Machine-learning estimates, not calculations

| crystal | theory | remark | interface separation energy [J/m2] |
|---|---|---|---|
| film of Pm-3n Nb3Te (110) on Ama2 Sr2SnS4 (100) | ML-predicted r²SCAN+rVV10 | this method failed a lab check: work of separation | 2.28 |